Predictions of a model fitted to DFT for real and hypothetical materials (not simulated directly):

ML-r2SCAN meta-GGA predicts that paired Te-on-Co and Co-on-Te antisites in Co₂HfTe in Fm3̄m (charge: 0) has an energy to exchange two nearby atoms of 3.58 eV.
ML-r2SCAN+rVV10 with HSE06 band edges predicts that HfRu (111) on a LaSF (001) substrate (remark: this method failed a lab check) has an electron barrier of -0.17 eV.
ML-DFT-LDA gives Tb₆Al₃Si in P1̄ a shear modulus of 29.9 GPa.
ML-r2SCAN+rVV10 gives TaITe₃ in bilayer form (remark: this method failed a lab check) a work of separation of 0.291 J/m².
ML-HSE06 hybrid DFT gives Ba₁₂BiTa₇O₃₂ in P1 an estimated band gap of 3.78 eV.
ML-r2SCAN meta-GGA predicts that Rb₄Li₂CdCSe₂S₆ in I4 (calculated at 300 K) has an isotopically pure lattice thermal conductivity of 0.48 W/(m K).
ML-r2SCAN meta-GGA gives the (321) surface of LuIn2Ga4 in I4/mmm a work function of 4.09 eV.
ML-r2SCAN meta-GGA predicts that K₃Sr₆Th₂Mn₂P₆N₁₉ in C2/m has an estimated band gap of 1.37 eV.
ML-r2SCAN meta-GGA predicts that Mo2CoNi6 in C2/m has an estimated band gap of 0.00 eV.
ML-r2SCAN meta-GGA predicts that BaAl2GeO6 in C2/c has an electron effective mass of 0.46 m_e.
ML-r2SCAN+rVV10 predicts that TaNiAs₂ in P2₁/c has an estimated band gap of 0.00 eV.
ML-r2SCAN meta-GGA predicts that Cu₂InAlTe₃S in P1 (calculated at 300 K) has an isotopically pure lattice thermal conductivity of 5.6 W/(m K).